None of the values below was calculated or measured; each is a machine-learned estimate of what the named method would yield. Some random noise has been added.

The surrogate HSE06 value of the interstitial trapping energy (energy before capture minus energy after, neutral charge states throughout) for a single Ta interstitial added to a monovacancy with four As substituted in its first shell in diamond-cubic Ge (Fd-3m, No. 227) is about 1.9 eV.
For the trap binding energy (last interstitial only, all species neutral, positive if trapped) for the defect in diamond-cubic germanium made by adding the Au_i defect to the MgV complex, the surrogate HSE06 value is 3.50 eV.
The entry for the dopant-decorated vacancy BiV in Ge after capturing an extra Fe atom between lattice sites records the surrogate HSE06 trap binding energy (last interstitial only, all species neutral, positive if trapped) as about 2.9 eV.
Property: E_bind (energy released on pairing) for neutral pair from neutral constituents; system: a Zr–Bi defect pair (Zr(i)–Bi(Si)) in zinc-blende Si0.5Ge0.5 (an ordered alloy); surrogate HSE06 value: 0.52 eV.
In surrogate HSE06, the binding energy (positive if they attract) (between neutral defects) associated with the Cr–Ca complex (Cr$_\text{Si}$–Ca$_\text{Si}$) in zinc-blende Si$_{0.5}$Ge$_{0.5}$ (ordered alloy) is 0.90 eV.
Using surrogate HSE06, we find that the incremental binding energy (separate cluster and interstitial minus the combined complex, all neutral) for an interstitial Fe atom held at a vacant site bordered by four Be in substitutional positions in Ge is about 1.8 eV.
Surrogate HSE06 overall binding energy for the dopant-decorated vacancy C2MgV in germanium (Ge) (remark: all defects neutral): about 2.52 eV.
